Surrogate-model predictions (not simulated directly).

crystal & symmetry & system & functional & remark & result \\
\hline
Ge1 Ho2 K6 O14 Sn3 & P1̄ & - & ML-r²SCAN & without LO-TO splitting & highest optical phonon frequency at Γ 728 1/cm \\
Ga1 O7 Sb1 Sc1 Y1 & Imma & - & ML-r²SCAN & - & modulus of rigidity (G) 102 GPa \\
In1 Nb4 O3 S3 & P4/mmm & (112) face & ML-r²SCAN & - & COOH adsorption energy using the regularized-restored SCAN (r²SCAN) functional -1.9 eV \\
Al3 Fe1 Mg10 & P6₃/mmc & - & ML-r2SCAN+rVV10 & - & modulus of rigidity (G) 31 GPa \\
Ac3Ti5Bi2 & P4/mmm & - & ML-r²SCAN & - & heat of formation -0.3 eV/atom \\
RbGdP2S6 & P-1 & - & ML-r2SCAN+rVV10 & without LO-TO splitting & highest optical phonon frequency at Γ 636 1/cm \\
Al0.75Ga0.25As0.25Sb0.75/In0.1875Al0.8125As0.8125P0.1875 on InP(001) & - & - & ML-HSE06 + spin-orbit coupling & this method failed a lab check & conduction-band offset (In₀.₁₈₇₅Al₀.₈₁₂₅As₀.₈₁₂₅P₀.₁₈₇₅ minus Al₀.₇₅Ga₀.₂₅As₀.₂₅Sb₀.₇₅) -0.3 eV \\
β-Al₀.₂₅In₀.₅Ga₁.₂₅O₃–β-Al₁.₂₅In₀.₅Ga₀.₂₅O₃ heterointerface on a (2̄01) β-Ga₂O₃ substrate & - & - & an ML model of a dielectric-dependent hybrid + spin-orbit coupling & this method failed a lab check & conduction-band offset (β-Al₁.₂₅In₀.₅Ga₀.₂₅O₃ minus β-Al₀.₂₅In₀.₅Ga₁.₂₅O₃) 0.7 eV \\
C₅H₅N₂NaO₄ & P2 & - & ML-HSE & - & optical dielectric constant 2.7 \\
F6 La4 O3 S2 Se1 Y2 & P6₃/m & at T = 300 K & ML-r²SCAN & - & lattice thermal conductivity κ_pure of isotopically pure material 2.6 W/(m K) \\
copper(I) antimonide & Pm3̄m & (111) face & ML-r²SCAN & - & NH₃ adsorption energy using the regularized-restored SCAN (r²SCAN) functional -0.6 eV \\
C5 Hf1 W3 Zr3 & I2₁2₁2₁ & - & ML-r²SCAN & - & bulk elastic modulus 250 GPa \\